Machine-learning estimates, not calculations

Crystal & Functional & Work of separation W$_{sep}$ [J m-2] \\
\hline
V(110) deposited on Ni$_{3}$P(100) & surrogate r²SCAN+rVV10 & 5.07 \\